Approximate values: calculated results with some random noise added.

The value we adopt for the approximate PBE0 (-1/-2) charge transition level above the VBM of a missing aluminum atom in aluminium nitride (remark: v_Al can rearrange into a lower defect) is about 3.06 eV.
Here the (+1/-1) charge transition level above the VBM for a defect pair of carbon-site boron and interstitial carbon in 4H-carborundum (remark: B_C–C_i(+1) has rearranged away from the named sites) is given by approximate HSE06 hybrid DFT as about 2.9 eV.
Note that the approximate r2SCAN meta-GGA (+2/+1) charge transition level above the VBM for a defect pair of oxygen-site nitrogen and gallium-site zinc in monoclinic gallium sesquioxide (remark: N_O–Zn_Ga(+1) is lower with its parts further apart; N_O–Zn_Ga(+1) has rearranged away from the named sites; the host may rearrange around N_O–Zn_Ga(+1)) is 0.6 eV.
For a defect pair of oxygen-site fluorine and a missing oxygen atom in corundum (aluminum(III) oxide), the approximate PBE0 acceptor ionization energy (0/-1) is 6.91 eV.
The approximate r2SCAN meta-GGA (+3/+2) charge transition level above the VBM for a defect pair of silicon-site arsenic and a missing oxygen atom in α-quartz silicon(IV) oxide (remark: As_Si–v_O(+3) may not be converged; the host may rearrange around As_Si–v_O(+2); As_Si–v_O(+2) may not be converged; at or just beyond a band edge in HSE06) is -1.03 eV.
We consider a defect pair of zinc-site silver and zinc-site lithium in zinc monoxide, for which the approximate HSE06 hybrid DFT acceptor ionization energy (0/-1) is about 1.01 eV.
Checked the approximate PBE0 (-1/-2) charge transition level above the VBM for a defect pair of aluminum-site beryllium and aluminum-site beryllium in aluminium nitride and got about 2.2 eV.
